Machine-learning estimates, not calculations

Q: What does estimated r2SCAN+rVV10 give for a cubic TiIr₃(111)/orthorhombic GdScO₃(110) stack (remark: this method failed a lab check: work of separation)?
A: The ideal work of separation (W_sep) is 2.05 J m-2.

Task: estimate the estimated r2SCAN+rVV10 result for P63/mmc Nb4AlC3(0001) on Fm-3m TaC(100).
Answer: ideal work of separation (W_sep) 3.58 J m-2

Task: estimate the estimated r2SCAN+rVV10 result for an orthorhombic NiSi(001)/cubic TbHg(110) stack.
Answer: ideal work of separation (W_sep) 2.7 J m-2

Q: What does estimated r2SCAN+rVV10 give for a rhombohedral LaAlO₃(0001)/grossite CaAl₄O₇(100) stack?
A: The ideal work of separation (W_sep) is 2.02 J m-2.

Q: What does estimated r2SCAN+rVV10 give for R-3c LaCuO3(11-20) on Cmcm ZrSi2(001)?
A: The ideal work of separation (W_sep) is 3.7 J m-2.

Task: estimate the estimated r2SCAN+rVV10 result for an orthorhombic Sb₂Se₃(100)/orthorhombic CoAsS(120) stack.
Answer: ideal work of separation (W_sep) 0.62 J m-2

Task: estimate the estimated r2SCAN+rVV10 result for Au(001) in contact with wurtzite-structured BeO(11−20) (remark: this method failed a lab check: a work of adhesion's change between two substrates).
Answer: separation work 0.56 J m-2

Task: estimate the estimated r2SCAN+rVV10 result for a cubic ScPd₃(110)/rhombohedral Bi₂Te₃(0001) stack (remark: this method failed a lab check: work of separation).
Answer: ideal work of separation (W_sep) 1.72 J m-2

Q: What does estimated r2SCAN+rVV10 give for Ga(010) in contact with rutile-structured SnO₂(110) (remark: this method failed a lab check: a work of adhesion's change between two substrates)?
A: The separation work is 1.72 J m-2.

Task: estimate the estimated r2SCAN+rVV10 result for a hexagonal CdSe(10-10)/trigonal BaMg₂As₂(10-11) stack.
Answer: ideal work of separation (W_sep) 0.61 J m-2

Q: What does estimated r2SCAN+rVV10 give for Al₃Sc(111) in contact with FeB-structured ZrSi(210) (remark: this method has passed no lab check, and failed one on pairs that react)?
A: The separation work is 2.51 J m-2.

Task: estimate the estimated r2SCAN+rVV10 result for a monoclinic Ga₂O₃(100)/layered hexagonal MgMoN₂(10-12) stack.
Answer: ideal work of separation (W_sep) 1.18 J m-2

Task: estimate the estimated r2SCAN+rVV10 result for a rhombohedral KErTe₂(0001)/cubic InAs(111)A stack.
Answer: ideal work of separation (W_sep) 0.32 J m-2

Q: What does estimated r2SCAN+rVV10 give for an inverse perovskite Ti₃InN(100)/hexagonal MoTe₂(0001) stack (remark: this method failed a lab check: work of separation)?
A: The ideal work of separation (W_sep) is 1.08 J m-2.

Task: estimate the estimated r2SCAN+rVV10 result for a cubic Ge(110)/tetragonal PbClF(001) stack.
Answer: ideal work of separation (W_sep) 0.25 J m-2

Task: estimate the estimated r2SCAN+rVV10 result for a tetragonal Pt₂Si(112)/cubic Fe(100) stack.
Answer: ideal work of separation (W_sep) 3.68 J m-2